amorphous Hf73Co6Si15Ge6 by ML-r2SCAN (remark: a learned potential made the glass; the modulus is about 15% above a fully relaxed glass's) => modulus of elasticity 120 GPa
Ta₀.₅₇Mg₀.₄₃O₁.₈₅₅ glass by ML-r²SCAN+rVV10 (remark: a learned potential made the glass) => modulus of elasticity 108 GPa